Estimates, from a fitted model

# ML-estimated room-temperature resistivity [microhm-centimetres]; ML-estimated thermal conductivity [W/(m K)]; ML-estimated shear modulus [GPa]; ML-estimated bulk modulus [gigapascals]
Sm3Tl: 139, 6.5, 23.1, 46.9
CrPdS2: 108, 2.94, 40.0, 93
IAl3: 34.0, 17.2, 19.2, 37.5
Sr2Co3As2O2: 193, 4.36, 46.5, 75
Hf0.55Ta0.45B: 20.3, 54, 192, 245
MnErSi: 199, 3.69, 62, 103
Na3Sn13Rh4: 137, 6.7, 29.9, 70
SrInAu: 43.0, 18.2, 23.3, 56